Cs₃Cr(O₂)₄ [I4̄2m]
functional: ML-r²SCAN+rVV10
estimated energy band gap: 2.39 eV